These calculated values have been blurred a little, so none is exact

compound & space group & system & method & remark & result \\
\hline
SiGe, ordered as zinc blende (the real alloy is random) & - & Sb_Si substitutional defect as a nearest neighbour of a vacancy on the Si sublattice & approximate HSE06 & Sb_Si–v_Si(+1) can rearrange into a lower defect; Sb_Si–v_Si can rearrange into a lower defect & pair binding energy (Sb_Si(+1) + v_Si(0) → Sb_Si–v_Si(+1)) 0.56 eV \\
monoclinic ZrO2 & P21/c & Hf occupying one Zr site as a nearest neighbour of Al substituting for Zr & approximate HSE06 & - & binding energy with pair and constituents neutral 0.5 eV \\
3C-SiC & F-43m & C replacing a Si atom next to a N atom occupying a C site & approximate HSE06 & - & binding energy (Fermi level at the valence band's top) -0.01 eV \\
α-Al2O3 & R-3c & Si-on-Al substitution immediately neighbouring a single O vacancy & approximate HSE06 & Si_Al–v_O can rearrange into a lower defect & binding energy (positive if they attract) (between neutral defects) 1.79 eV \\